Estimated by a model fitted to DFT

A Mn-on-Hf substitution next to a B-on-Hf substitution in monoclinic HfO2 (space group P2_1/c, monoclinic) was studied in ML-DFT-HSE06, where its binding energy E_b for neutral pair from neutral constituents (positive if bound) equals 0.99 eV.
Within ML-DFT-HSE06, Hf on Ga's site next to interstitial Cu in β-Ga2O3 (space group C2/m) is found to have a binding energy E_b for (Hf_Ga-Cu_i)[3+] formed from Hf_Ga[1+] + Cu_i[2+] (positive if bound) of -0.78 eV.
C on Hf's site next to La on Hf's site in HfSiO4 (space group I41/amd) was studied in ML-estimated DFT-HSE06, where its binding energy E_b for neutral pair from neutral constituents (positive if bound) equals 1.36 eV.
C on Be's site next to interstitial Be in wurtzite BeO (space group P63mc) was studied in ML-predicted DFT-HSE06, where its binding energy E_b for (C_Be-Be_i)[1+] formed from C_Be[0] + Be_i[1+] (positive if bound) equals 3.7 eV.
Within ML-DFT-HSE06, a Cr interstitial defect next to an Y-on-La substitution in hexagonal La2O3 (space group P-3m1, trigonal) is found to have a binding energy E_b for (Y_La-Cr_i)[0] formed from Y_La[0] + Cr_i[0] (positive if bound) of 0.28 eV.
Within ML-predicted DFT-HSE06, a F-on-O substitution next to a C-on-O substitution in α-quartz GeO2 (space group P3_121, trigonal) is found to have a binding energy E_b for neutral pair from neutral constituents (positive if bound) of 2.63 eV.
Within estimated DFT-HSE06, Si on a lattice site next to Au on a lattice site in C (space group Fd-3m, cubic) is found to have a binding energy E_b for p-type limit, E_F = E_v (positive if bound) of 1.3 eV.
Within surrogate DFT-HSE06, a Cr interstitial defect next to an Al-on-Zr substitution in baddeleyite (ZrO2) is found to have a binding energy E_b for (Al_Zr-Cr_i)[2+] formed from Al_Zr[1-] + Cr_i[3+] (positive if bound) of 1.71 eV.
Within ML-estimated DFT-HSE06, a Sn-on-Ga substitution next to a Sb-on-Ga substitution in zinc blende GaAs is found to have a binding energy E_b for (Sb_Ga-Sn_Ga)[2+] formed from Sb_Ga[2+] + Sn_Ga[1+] + e⁻ (positive if bound) of -0.41 eV.
Within ML-DFT-HSE06, a Cu interstitial defect next to a vacancy on the Si sublattice in zinc blende Si0.5Ge0.5 (ordered mixed crystal) is found to have a binding energy E_b for (V_Si-Cu_i)[2-] formed from V_Si[3-] + Cu_i[1+] (positive if bound) of 1.99 eV.
Within ML-DFT-HSE06, a W-on-Al substitution next to a Re-on-Al substitution in alpha-Al2O3 (space group R-3c, rhombohedral) is found to have a binding energy E_b for (Re_Al-W_Al)[3+] formed from Re_Al[1+] + W_Al[2+] (positive if bound) of -0.44 eV.
Within ML-DFT-HSE06, a Zn-on-Al substitution next to an Ag-on-Al substitution in wurtzite AlN is found to have a binding energy E_b for (Ag_Al-Zn_Al)[2-] formed from Ag_Al[1-] + Zn_Al[1-] (positive if bound) of -0.25 eV.